A fitted model's guesses for known or invented materials (not calculations):

ML-r²SCAN+rVV10 with HSE06 band edges run on tetragonal Ni3P(101)/tetragonal ZrO2(100), lattice match 2 (remark: this method failed a lab check) finished: electron barrier = 2.1 eV
ML-r²SCAN+rVV10 with HSE06 band edges run on orthorhombic PtSi(101)/tetragonal Ba2HfS4(001) (remark: this method failed a lab check) finished: electron barrier = -0.3 eV
ML-r²SCAN+rVV10 with HSE06 band edges run on orthorhombic ScSi(010)/rhombohedral Th3N4(0001) (remark: this method failed a lab check) finished: electron barrier = 0.4 eV
ML-r²SCAN+rVV10 with HSE06 band edges run on cubic LaBi(100)/cubic CsH(100) (remark: this method failed a lab check) finished: electron barrier = 0.4 eV
ML-r²SCAN+rVV10 with HSE06 band edges run on orthorhombic NiGe(011)/hexagonal LiO(10-10), lattice match 3 (remark: this method failed a lab check) finished: electron barrier = 2.8 eV
ML-r²SCAN+rVV10 with HSE06 band edges run on cubic HfIr3(100)/rhombohedral RbTbSe2(0001) (remark: this method failed a lab check; 4f levels left out) finished: electron barrier = 2.6 eV
ML-r²SCAN+rVV10 with HSE06 band edges run on orthorhombic TiB(101)/cubic BeSe(110) (remark: this method failed a lab check) finished: electron barrier = 1.2 eV
ML-r²SCAN+rVV10 with HSE06 band edges run on cubic CoSi(110)/tetragonal AuI(001) (remark: this method failed a lab check) finished: electron barrier = 1.5 eV
ML-r²SCAN+rVV10 with HSE06 band edges run on rhombohedral B13C2(01-15)/tetragonal NdSF(001) (remark: this method failed a lab check; 4f levels left out) finished: electron barrier = -0.2 eV
ML-r²SCAN+rVV10 with HSE06 band edges run on hexagonal Ti(10-10)/cubic BP(110) (remark: this method failed a lab check) finished: electron barrier = 1.0 eV
ML-r²SCAN+rVV10 with HSE06 band edges run on cubic Pt(110)/orthorhombic BaCu2Se2(100) (remark: this method failed a lab check) finished: electron barrier = 1.2 eV
ML-r²SCAN+rVV10 with HSE06 band edges run on hexagonal Co(10-10)/rhombohedral Sb2Te3(0001) (remark: this method failed a lab check) finished: electron barrier = -0.2 eV